The following values are all machine-learning estimates of the named functional's results, rather than calculations or measurements. Some random noise has been added.

According to surrogate HSE06 hybrid DFT, the binding energy (positive if they attract) (between neutral defects) for interstitial H next to interstitial Zn in 2H-WSe2 (P63/mmc) equals 1.0 eV.
We consider an interstitial F atom at the buried interface of LaPd3-covered Si(001) (remark: an idealized interface), for which the surrogate r2SCAN meta-GGA interface segregation energy (lowest-energy interface site minus semiconductor bulk site) is about -1.62 eV.
We report the surrogate HSE06 hybrid DFT E_b (> 0 is attractive) for neutral defects for P on Si's site next to Ti on Si's site in diamond cubic Si (Fd-3m) as 1.2 eV.
In this work, the pairing energy (positive = bound) for neutral pair from neutral constituents for the Cl interstitial neighboring the W interstitial in alpha-gallium nitride at the surrogate HSE06 hybrid DFT level is 3.73 eV.
For the (W$_{i}$–P$_{O}$) defect complex in anatase TiO$_2$, surrogate HSE06 hybrid DFT gives the pair binding energy for neutral defects (positive = bound) as 2.6 eV.
With exchange and correlation described by surrogate r2SCAN meta-GGA, the relaxed separation energy per unit area for Au(111) deposited over S at an areal density of 7.5 nm^-2 on NiGe(011) (remark: not checked against measurements) is about 0.3 J m⁻².
Note on one Ta atom in an interstitial position added to the Ga2V complex in diamond cubic Si (#227) (remark: all defects neutral): stepwise interstitial binding energy with surrogate HSE06 hybrid DFT is 2.6 eV.
Note that the surrogate r²SCAN+rVV10 relaxed work of separation (impurity left on the energetically preferred surface) for WO3(001) covered first with 0.38 ML of P and then with CuAu(101) (remark: this method failed a lab check: a work of adhesion's change between two substrates) is 0.64 J m⁻².
Entry for W(110)/MoSi2(101) with 5.6 atoms/nm² of O between film and substrate (remark: not checked against measurements): surrogate r2SCAN meta-GGA work of separation (relaxed separated slabs minus the joined interface, per unit area, with the impurity on its preferred side) = 2.1 J m⁻².
The surrogate r²SCAN+rVV10 result for the relaxed film-substrate work of separation of In(101) in contact with MgF2(110) across an interface containing F at 0.91 monolayer coverage (remark: this method failed a lab check: a work of adhesion's change between two substrates) is 1.0 J m⁻².
Modelling the W_i defect at the Si(111) face beneath a layer of Ir (remark: an idealized interface) with surrogate r2SCAN meta-GGA, one finds that the interface segregation energy (lowest-energy interface site minus semiconductor bulk site) is -2.3 eV.
